"NiPd5","ML-estimated melting temperature","1687 kelvin"